Estimates for ideal, clean interfaces

We ran estimated r2SCAN+rVV10 on TaS2(0001) with a MgPd(100) overlayer and found that its work of separation is 2.2 J/m².
We ran estimated r2SCAN+rVV10 on SiC2N4(110) with a Cu3TaS4(110) overlayer and found that its work of separation is 0.32 J/m².